Surrogate-model predictions

{"formula": "4H-SiC", "sg": "P63mc", "case": "interstitial C next to interstitial Fe", "xc": "ML-estimated HSE06", "remark": "shallow levels aren't counted", "thermodynamic charge transition level (+1/0) from the valence band [eV]": 1.77}